The numbers that follow are not calculations or measurements: all are machine-learned estimates of what the specified method would give. Some random noise has been added.

Q: What is the ML-r2SCAN interface segregation energy (lowest-energy interface site minus semiconductor bulk site) for one Na atom in an interstitial position at the boundary between Si(001) and a film of amorphous Zr0.9Al0.1O1.95 (remark: an idealized interface; a learned potential made the glass)? A: -3.1 eV.
ML-r2SCAN segregation energy (final minus initial energy as the dopant leaves the semiconductor interior for the best interface site) for S at a site normally held by Si at the interface that SiGe(001) forms with amorphous Hf0.9Si0.1O1.45N0.36 (remark: an idealized interface; a learned potential made the glass): -1.3 eV.
The ML-r2SCAN data give the minimum segregation energy (interface minus semiconductor interior, at the most favourable site) for an extra Mo atom between lattice sites placed at the Cr3Si-on-Si(110) interface (remark: an idealized interface) as -2.22 eV.
Using ML-r2SCAN, we find that the dopant segregation energy for a single Se atom replacing Si in the interfacial region of LaGe (relaxed from COD 7222537)/Si(111) (remark: an idealized interface) is about -2.96 eV.
This section concerns interstitial Ag where YPb2 meets Si(001) (remark: an idealized interface), whose dopant segregation energy in ML-r2SCAN is about -1.9 eV.
Next is a single Zn interstitial at the Si(110) face beneath a layer of Zr3Au (remark: an idealized interface), where ML-r2SCAN puts the minimum segregation energy (interface minus semiconductor interior, at the most favourable site) at about -2.0 eV.
With the ML-r2SCAN functional, the interfacial segregation energy for an interstitial Hf atom at the interface between amorphous Si0.9Ge0.1O2 and Si(001) (remark: an idealized interface; a learned potential made the glass) works out to -1.4 eV.
Note on B at an interstitial site at the plane of contact between Pt and SiGe(110) (remark: an idealized interface): interface segregation energy (referenced to the dopant inside the semiconductor, negative if the best interface site attracts it) with ML-r2SCAN is about -2.45 eV.
